layered lithium niobite (0001)/palmierite-type strontium orthovanadate (011̄2) junction by ML-r2SCAN+rVV10 with HSE06 band edges -> valence band step from Sr₃V₂O₈ to LiNbO₂ 4.38 eV
triclinic ordered LaSi₃As₂.₅P₂.₅ [P1̄] by ML-r2SCAN+rVV10 -> hole effective mass 0.75 m₀
C15H21NO3 [P21] by ML-HSE06 -> predicted bandgap energy 4.95 eV
orthorhombic Y₂Pt₃Al₅ [Ibam] by ML-r2SCAN -> modulus of elasticity in shear 47.8 GPa
monoclinic SrMn(SO₄)₂(100) surface [P2₁], from the bulk band edges by ML-HSE06 -> IP 8.59 eV
In₀.₇₅Ga₀.₂₅As₀.₅₆₂₅P₀.₄₃₇₅/In₀.₅₆₂₅Al₀.₄₃₇₅As₀.₈₁₂₅P₀.₁₈₇₅ heterostructure grown on GaSb(001) by ML-HSE06 + SOC (remark: this method failed a lab check) -> valence band step from In₀.₅₆₂₅Al₀.₄₃₇₅As₀.₈₁₂₅P₀.₁₈₇₅ to In₀.₇₅Ga₀.₂₅As₀.₅₆₂₅P₀.₄₃₇₅ 0.11 eV
monoclinic Lu₄SiAsSe₂ [Cm] by ML-r2SCAN+D4 -> B0 82 GPa
monoclinic LaAl₃N₄ [Cm] by ML-r2SCAN -> static k value 13.2
crystalline TaPtC₂ deposited on a-HfSiO₄, interfacial oxygen 2 nm⁻² by ML-r2SCAN (remark: a learned potential made the glass) -> W_sep (unrelaxed) 1.91 J/m²
rhombohedral AlRe₃O₁₂ [R3] by ML-r2SCAN, quasi-harmonic to first order -> r²SCAN orientation-averaged coefficient of linear thermal expansion at 300 K 16.2 ppm/°C
monoclinic Sr₂YAgS₄ [P2/m] by ML-r2SCAN -> B0 59 GPa
amorphous Si₂₅Cu₃₄Ta₂₁W₂₀ by ML-r2SCAN (remark: a learned potential made the glass; the modulus is about 15% above a fully relaxed glass's) -> E-modulus 168 GPa
monoclinic Ti₂VSO₇(100) surface [Cm] by ML-r2SCAN+U -> IP 5.18 eV
triclinic CsRb₂Tl₃Ru₃Br₁₂Cl₆ [P1̄] by ML-r2SCAN+rVV10 -> hole effective mass 6.9 m₀
amorphous 71SiO₂-22ZrO₂-7TeO₂ (mol%) by ML-r2SCAN (remark: a learned potential made the glass) -> εs 6.29
YAl3 [P63/mmc], Al migration by the interstitial mechanism, path: the easiest by ML-r2SCAN on a learned potential's paths -> diffusion barrier 0.34 eV